# Output of a DFT surrogate for materials that may not exist

| Compound | Space group | Method | Isochoric specific heat capacity (298 K) [kJ/(kg K)] |
|---|---|---|---|
| Co$_{2}$O$_{21}$Pd$_{4}$V$_{6}$ | P2$_{1}$ | ML-r2SCAN+U | 0.509 |
| AsBrO$_{4}$Te | P$\bar{1}$ | ML-r2SCAN | 0.390 |
| GaO$_{3}$Sn | P$\bar{3}$1m | ML-r2SCAN | 0.401 |
| HfInMg$_{3}$O$_{42}$V$_{19}$ | P1 | ML-r2SCAN+U | 0.592 |